Machine-learning estimates, not calculations

TaN(11-20) [P-62m]/CsCl-type PrHg(100) junction by surrogate r²SCAN+rVV10 → work of interfacial separation 3.07 J m-2
Sr(111)/HfO2(−111) (baddeleyite structure) by surrogate r²SCAN+rVV10 (remark: this method failed a lab check: a work of adhesion's change between two substrates) → work of separation (WoS) 1.04 J m-2
P4/mmm MnAl(001) on I-42m Cu2CdSnTe4(101) by surrogate r²SCAN+rVV10 (remark: this method failed a lab check: work of separation) → work of interfacial separation 1.97 J m-2
tetragonal Ta2Se(001)/hexagonal Nb3Te4(10-10) junction by surrogate r²SCAN+rVV10 → work of interfacial separation 0.81 J m-2
orthorhombic K2S3(110)/hexagonal CaIn2P2(0001) junction by surrogate r²SCAN+rVV10 → work of interfacial separation 0.7 J m-2
I41/a SrZnF4(001) on Fm-3m TbN(100) by surrogate r²SCAN+rVV10 → work of interfacial separation 1.05 J m-2
cubic Nb3Sn(100)/hexagonal Ti(10-11) junction by surrogate r²SCAN+rVV10 → work of interfacial separation 4.07 J m-2
tetragonal CuAl2(211)/zinc-blende ZnTe(100) junction by surrogate r²SCAN+rVV10 (remark: this method failed a lab check: work of separation) → work of interfacial separation 0.92 J m-2